Estimated by a model fitted to DFT

Within ML-predicted r²SCAN+rVV10, FePt(001) covered by Sr(0001) is found to have a work of separation W_sep of 2.53 J/m^2.
Within ML-predicted r²SCAN+rVV10, Rh2P(111) covered by PaN(111) is found to have a work of separation W_sep of 4.19 J/m^2.
ZnSnSb2(110) covered by Zr(10-11) was studied in ML-predicted r²SCAN+rVV10 (remark: this method failed a lab check: work of separation), where its work of separation W_sep equals 2.37 J/m^2.
TaNi2(112) covered by Nb3Se4(10-10) was studied in ML-predicted r²SCAN+rVV10, where its work of separation W_sep equals 2.12 J/m^2.
PtS(101) covered by Ta3Al2C(100) was studied in ML-predicted r²SCAN+rVV10 (remark: this method failed a lab check: work of separation), where its work of separation W_sep equals 3.08 J/m^2.
P6/mmm TaB2(10-12) on P4132 Ta3Al2C(100) was studied in ML-predicted r²SCAN+rVV10, where its work of separation W_sep equals 4.35 J/m^2.
Within ML-predicted r²SCAN+rVV10, AuZn(110) covered by NdMg2(100) is found to have a work of separation W_sep of 2.32 J/m^2.
Pm-3m VIr3(100) on Pm-3m NiAl(110) was studied in ML-predicted r²SCAN+rVV10, where its work of separation W_sep equals 4.67 J/m^2.
AlN(10-10) covered by KAlF4(001) was studied in ML-predicted r²SCAN+rVV10, where its work of separation W_sep equals 0.37 J/m^2.
SnSb2Te4(0001) covered by RbAlF4(001) was studied in ML-predicted r²SCAN+rVV10, where its work of separation W_sep equals 0.14 J/m^2.
Within ML-predicted r²SCAN+rVV10, NbP(101) covered by Pt2Ge3(100) is found to have a work of separation W_sep of 3.49 J/m^2.
Within ML-predicted r²SCAN+rVV10, K2O(111) covered by Pt2Si(101) (remark: this method failed a lab check: work of separation) is found to have a work of separation W_sep of 0.74 J/m^2.
TeO2(101) covered by MoC(11-20) was studied in ML-predicted r²SCAN+rVV10 (remark: this method failed a lab check: work of separation), where its work of separation W_sep equals 2.04 J/m^2.
Within ML-predicted r²SCAN+rVV10, InSb(110) covered by Ca4Sb2O(001) is found to have a work of separation W_sep of 0.43 J/m^2.
Ti3Al(10-10) covered by TaN(10-10) [P-6m2] was studied in ML-predicted r²SCAN+rVV10, where its work of separation W_sep equals 3.62 J/m^2.
Pm-3m Sc3InN(110) on I41/amd ZrSiO4(100) was studied in ML-predicted r²SCAN+rVV10 (remark: this method failed a lab check: work of separation), where its work of separation W_sep equals 1.52 J/m^2.
Hf2N2S(0001) covered by CaAg(010) was studied in ML-predicted r²SCAN+rVV10 (remark: this method failed a lab check: work of separation), where its work of separation W_sep equals 1.22 J/m^2.
AlTi4N3(0001) covered by TiC(100) was studied in ML-predicted r²SCAN+rVV10, where its work of separation W_sep equals 4.36 J/m^2.
Within ML-predicted r²SCAN+rVV10, Pm-3m NbRh3(110) on Pm-3m VIr3(100) is found to have a work of separation W_sep of 5.51 J/m^2.
Within ML-predicted r²SCAN+rVV10, PtAl(110) covered by Cu(110) is found to have a work of separation W_sep of 3.51 J/m^2.
Within ML-predicted r²SCAN+rVV10, MgCu2(100) covered by Co2AlSi2(0001) is found to have a work of separation W_sep of 2.69 J/m^2.
Within ML-predicted r²SCAN+rVV10, ZrTe2(0001) covered by NiSi2(111) is found to have a work of separation W_sep of 0.64 J/m^2.
Within ML-predicted r²SCAN+rVV10, trigonal La2O3(01-11) covered by RbSmS2(11-20) is found to have a work of separation W_sep of 1.01 J/m^2.
Within ML-predicted r²SCAN+rVV10, MoC(11-20) covered by Mo3Si(110) is found to have a work of separation W_sep of 5.03 J/m^2.
P3121 AlPO4(10-10) on Pbcn BiVO4(010) was studied in ML-predicted r²SCAN+rVV10, where its work of separation W_sep equals 0.91 J/m^2.
Ge2As2Te5(0001) covered by InN(0001)A was studied in ML-predicted r²SCAN+rVV10, where its work of separation W_sep equals 1.1 J/m^2.
FeAs2(010) covered by Au(100) was studied in ML-predicted r²SCAN+rVV10 (remark: this method failed a lab check: work of separation), where its work of separation W_sep equals 1.78 J/m^2.
Ti2O3(0001) covered by LuIr2(111) was studied in ML-predicted r²SCAN+rVV10, where its work of separation W_sep equals 3.72 J/m^2.
Within ML-predicted r²SCAN+rVV10, SrIn2P2(0001) covered by RbI(110) is found to have a work of separation W_sep of 0.5 J/m^2.
Within ML-predicted r²SCAN+rVV10, Pd(100) covered by LuIr2(111) is found to have a work of separation W_sep of 4.49 J/m^2.
ZnSe(110) covered by Ru(10-11) was studied in ML-predicted r²SCAN+rVV10 (remark: this method failed a lab check: work of separation), where its work of separation W_sep equals 2.13 J/m^2.
Within ML-predicted r²SCAN+rVV10, NbP(001) covered by HfRu(100) is found to have a work of separation W_sep of 5.88 J/m^2.